Every entry in this file is a machine-learned estimate of what the listed functional would return, not a calculated or measured result. Some random noise has been added.

Turning to the 1NN complex of one Al atom in place of a host Si atom with S at an interstitial site in SiO2, the estimated HSE06 neutral-pair binding energy amounts to 2.2 eV.
For a defect pair in wurtzite GaN with the Co_i defect next to Sn occupying one Ga site, the neutral-pair binding energy at the estimated HSE06 level of theory is 1.0 eV.
Estimated HSE06 puts the defect-defect binding energy for the 1NN complex of one Hf atom in an interstitial position with Sb occupying one Se site in zinc-blende ZnSe (remark: all defects neutral) at 3.36 eV.
[estimated HSE06] The pair binding energy (energy of the isolated neutral defects minus that of the neutral pair) for one Ba atom in place of a host Al atom and Si substituting for N on neighbouring sites in AlN (P63mc) is 2.9 eV.
The entry for the nearest-neighbour pair of an extra Li atom between lattice sites and interstitial H in rutile SnO2 records the estimated HSE06 defect-pair binding energy (all species neutral, positive for attraction) as about 1.0 eV.
Result for the nearest-neighbour configuration of an empty As lattice site and H at a site normally held by As in AlAs (F-43m) (remark: all defects neutral), estimated HSE06 level, pairwise binding energy: 2.3 eV.
For the neutral binding energy (referenced to the two isolated neutral defects, positive if pairing is favoured) for interstitial Zr as a nearest neighbour of As at a site normally held by O in Hf0.5Zr0.5O2 in hafnia's polar orthorhombic form, with Hf and Zr in alternate (001) planes, the estimated HSE06 value is about 3.8 eV.
Question: For an added Mn atom on top of the layer and the Sb_Mo substitutional defect on neighbouring sites in monolayer MoTe2 (remark: all defects neutral), what is the pair binding energy in estimated HSE06? Answer: about 2.30 eV.
